Estimated by a model fitted to DFT

Crystal  Symmetry  Case  Theory  Remark  Result
rock-salt tantalum(IV) carbide  Fm-3m  phosphorus–vacancy pair moving on the tantalum sublattice  ML-r2SCAN  -  migration barrier 4.64 eV
diamond cubic Si  Fd-3m  Pd on Si's site next to interstitial Co  ML-predicted HSE06  shallow levels aren't counted  transition level ε(0/+) measured from the VBM 0.48 eV